In place of calculations or measurements, all entries below give a machine-learned model's estimate of what the named method would yield. Some random noise has been added.

For a single Mg atom replacing Si at an interface site in the C49-TiSi2 (C49)/SiGe(001) stack (remark: an idealized interface), ML-predicted r2SCAN gives the segregation energy (negative when the best interface site is more stable than a site inside the semiconductor) as about -2.0 eV.
Going by ML-predicted r2SCAN, the best-site segregation energy for Se on a host lattice site at the junction of Sn and Ge(001) (remark: an idealized interface) should be -1.7 eV.
For a single S atom replacing Ge at the Ge(110) face beneath a layer of Ag (remark: an idealized interface), the segregation energy at the ML-predicted r2SCAN level of theory is about -2.1 eV.
Density functional theory with ML-predicted r2SCAN puts the segregation energy per atom (most stable interface position minus a position inside the semiconductor) for the Nb3Au2/SiGe(110) heterointerface hosting an interstitial Na atom (remark: an idealized interface) at -1.52 eV.
According to ML-predicted r2SCAN, the segregation energy (minimum dopant energy over interface sites minus its energy within the semiconductor) for substitutional B at the interface of Si(001) with an overlayer of amorphous Lu0.8Ti0.2O1.6 (remark: an idealized interface; a learned potential made the glass) equals -0.7 eV.
Note that the ML-predicted r2SCAN interface segregation energy (lowest-energy interface site minus semiconductor bulk site) for the Sb/Ge(110) interface with Mg at a site normally held by Ge (remark: an idealized interface) is about -0.9 eV.
ML-predicted r2SCAN segregation energy (final minus initial energy as the dopant leaves the semiconductor interior for the best interface site) for substitutional In at the interface between amorphous Al2O3 and Si(001) (remark: an idealized interface; a learned potential made the glass): about -0.2 eV.
In this work, the interfacial segregation energy for Li at an interstitial site at the Os/SiGe(001) interface (remark: an idealized interface) at the ML-predicted r2SCAN level is -1.2 eV.
